Values estimated by a neural network for materials that may not exist (not first-principles results)

Calculations on Y3Sc3Mn2Sn2Pt2 (C2/m) with ML-DFT-r2SCAN yield a shear elastic modulus of 41.8 GPa.
Calculations on TiO2-La2O3 glass (molar ratio 83:17) with ML-DFT-r2SCAN (remark: a learned potential made the glass) yield a low-frequency dielectric constant of 28.2.
Calculations on LiCaI3 (R-3) with ML-DFT-HSE06 yield a predicted bandgap of 5.01 eV.
Calculations on Y4GaN3 (C2/m) with ML-DFT-r2SCAN yield a ρ(300 K) of 47 micro-ohm cm.
With ML-DFT-r2SCAN, we obtain for a (0001) slab of LaSi10 (P63/mmc) a r²SCAN ΔE_ads(F) of -1.86 eV.
With ML-r2SCAN+rVV10 with HSE06 band edges, we obtain for a missing Na atom in Na2Si4B2Te3Se7 (C2) (remark: further charges may be stable) a (0/-) charge transition level above the VBM of 0.41 eV.
Calculations on MgHg2ZnTe4 (I-4) with ML-HSE06, on the structure from r2SCAN+rVV10 yield a HSE06 electronic dielectric constant of 8.2.
Calculations on SiO2-B2O3-CaO glass (molar ratio 68.3:22:9.8) with ML-r2SCAN with HSE06's shift (remark: a learned potential made the glass; this method failed a lab check) yield a predicted E_Tauc of 7.48 eV.
Calculations on amorphous Ta67Ge23Zn10 oxide with ML-r2SCAN+rVV10 (remark: a learned potential made the glass) yield a formation energy per atom of -2.66 eV atom⁻¹.
Calculations on Ni80Al13B7 glass with ML-DFT-r2SCAN (remark: a learned potential made the glass; the modulus is about 15% above a fully relaxed glass's) yield a Young's modulus of 123 GPa.
Calculations on the Fe–Ru exchange defect in Sc5Ta3Mn2Fe5Sn2Ru3 (P4/mmm) (charge: 0) with ML-DFT-r2SCAN yield a formation energy of a close antisite pair of -0.22 eV.
Calculations on Sr16Mg7As16Os (P-3m1) with ML-DFT-r2SCAN yield a shear elastic modulus of 31.5 GPa.
Calculations on a (10-14) slab of ZnReF6 (R-3) (from the bulk band edges) with ML-DFT-HSE06 yield an ionization energy of 8.92 eV.
With ML-r2SCAN+rVV10, we obtain for Mg0.6Al0.4O0.73N0.31 glass (remark: a learned potential made the glass) a ρ of 2.94 g/cc.
Calculations on CsCl-type TmTl (110)/rock-salt ThP (100) with ML-r2SCAN+rVV10 (remark: this method failed a lab check) yield an ideal work of separation (W_sep) of 1.52 J/m2.
With ML-DFT-r2SCAN, we obtain for a (1 1 2) slab of Al3NiP4 (Immm) a surface energy per unit area of 0.79 J/m2.